Formula	Theory	Remark	Result
amorphous Sb31Si20S49	ML-r2SCAN+D3	a learned potential made the glass	predicted E_g excluding tail states 1.76 eV
a-Si29Ge8Te63	ML-hybrid DFT (HSE06)	a learned potential made the glass	predicted E_g excluding tail states 1.68 eV
amorphous 40.9La2O3–42.5SiO2–8.7Al2O3–7.9Y2O3 (mol%)	ML-hybrid DFT (HSE06)	a learned potential made the glass	predicted band gap including tail states 5.44 eV
amorphous 67.8SrO–13Al2O3–19.2SiO2 (mol%)	ML-DFT (r2SCAN)	a learned potential made the glass	predicted band gap including tail states 3.68 eV
a-As20Sb6Se74	ML-hybrid DFT (HSE06)	a learned potential made the glass	predicted E_g excluding tail states 1.98 eV
amorphous 61MgO–22Al2O3–17.1GeO2 (mol%)	ML-DFT (r2SCAN)	a learned potential made the glass	predicted band gap including tail states 3.61 eV
amorphous 74SiO2–26MgO (mol%)	ML-hybrid DFT (HSE06)	a learned potential made the glass	predicted band gap including tail states 5.58 eV
amorphous Ge21Se42Te37	ML-r2SCAN+D3	a learned potential made the glass	predicted E_g excluding tail states 1.27 eV
amorphous 78.7SiO2–8.4Al2O3–9TiO2–3.9Y2O3 (mol%)	ML-DFT (r2SCAN)	a learned potential made the glass	predicted band gap including tail states 3.46 eV
amorphous 84.4SiO2–11.6Al2O3–4Y2O3 (mol%)	ML-hybrid DFT (HSE06)	a learned potential made the glass	predicted band gap including tail states 5.96 eV
a-Ga0.57Sr0.43O0.812N0.316	ML-hybrid DFT (HSE06)	a learned potential made the glass	predicted band gap including tail states 3.09 eV
a-Ge9As8S83	ML-r2SCAN+D3	a learned potential made the glass	predicted E_g excluding tail states 2.39 eV
amorphous 69.3SiO2–15.7Y2O3–15Al2O3 (mol%)	ML-hybrid DFT (HSE06)	a learned potential made the glass	predicted band gap including tail states 5.76 eV
a-Ge45Si5Ga7Se30Te13	ML-hybrid DFT (HSE06)	a learned potential made the glass	predicted E_g excluding tail states 1.61 eV
amorphous Ga51Y33La16 oxide	ML-hybrid DFT (HSE06)	a learned potential made the glass	predicted band gap including tail states 4.69 eV
a-Sb18Ga19S63	ML-hybrid DFT (HSE06)	a learned potential made the glass	predicted E_g excluding tail states 2.33 eV
a-Ta0.8Mg0.2O1.655N0.363	ML-DFT (r2SCAN)	a learned potential made the glass	predicted band gap including tail states 2.86 eV
amorphous Sb20Si3Se77	ML-hybrid DFT (HSE06)	a learned potential made the glass	predicted E_g excluding tail states 1.58 eV
a-Si0.74Mg0.2Ta0.06O1.471N0.239	ML-hybrid DFT (HSE06)	a learned potential made the glass	predicted band gap including tail states 4.49 eV
glassy Ge0.48La0.32Al0.2O0.96N0.52	ML-hybrid DFT (HSE06)	a learned potential made the glass	predicted band gap including tail states 3.82 eV
a-Si35Ge23Sb36Se6	ML-hybrid DFT (HSE06)	a learned potential made the glass	predicted E_g excluding tail states 1.45 eV
amorphous As51Al27La22 oxide	ML-hybrid DFT (HSE06)	a learned potential made the glass	predicted band gap including tail states 5.02 eV
a-Ge30Sb15S55	ML-r2SCAN+D3	a learned potential made the glass	predicted E_g excluding tail states 1.77 eV
a-Ge16Sn9Te75	ML-r2SCAN+D3	a learned potential made the glass	predicted E_g excluding tail states 0.89 eV